Estimated by a model fitted to DFT

ML-HSE06 gives the Cu–O complex (Cu_{i}–O_{i}) in α-quartz SiO2 (remark: shallow levels aren't counted) a trap level Et − Ev (+/0) of 2.85 eV. surrogate HSE06 predicts that the Y–Ni complex (Y_{Hf}–Ni_{i}) in ferroelectric orthorhombic HfO2 (remark: shallow levels aren't counted) has a trap level Et − Ev (+/0) of 2.55 eV. ML-predicted HSE06 predicts that the K–La complex (KAl–LaAl) in α-Al2O3 [R-3c] (remark: shallow levels aren't counted) has a trap level Et − Ev (0/−) of 1.88 eV. surrogate HSE06 predicts that the Ca–In complex (CaC–InSi) in 3C-SiC (remark: shallow levels aren't counted) has a trap level Et − Ev (0/−) of 1.48 eV.